ML estimates for known or invented materials.

Formula, Space group, System, Theory, Remark, ε(-/0) − Ev [eV]
AgZnInTe3, Cm, Ga on In's site, ML-r²SCAN+rVV10 with HSE06 band edges, further charges may be stable, 1.12
GaSb, "P6₃mc, no. 186", Ba_Ga defect, ML-DD-RSH-CAM, further charges may be stable, 0.09